| formula | space group | case | functional | result |
|---|---|---|---|---|
| Gd<sub>2</sub>MnNi<sub>4</sub>Si<sub>3</sub> | P-43m | - | ML-r²SCAN+rVV10 | formation energy per atom -0.67 eV atom⁻¹ |
| europium thorium nitride Eu<sub>3</sub>Th<sub>2</sub>N<sub>4</sub> | R-3m | (10-14)-oriented surface | ML-DFT (r2SCAN) | work function 2.22 eV |
| interface between HfRh and GaAs(110) | - | - | ML-DFT (r2SCAN) | areal energy density of the interface 0.43 J/m^2 |
| aluminum vanadate | Cmcm | - | ML-DFT (r2SCAN) | r2SCAN electronic dielectric constant 3.80 |